ML-r2SCAN+rVV10 with HSE06 band edges predicts that a Li substitutional on Zn (Li_Zn) in ZnBeTe2 in #31 (defect formation energy minimized over growth conditions) (remark: further charges may be stable) has an energy of defect formation with the Fermi level at the gap centre of -0.49 eV.
ML-r2SCAN with HSE06 band edges predicts that a Sb substitutional on Ge (Sb_Ge) in Ga2GeO5 in #63 (defect formation energy minimized over growth conditions) (remark: further charges may be stable) has an energy of defect formation with the Fermi level at the gap centre of -0.54 eV.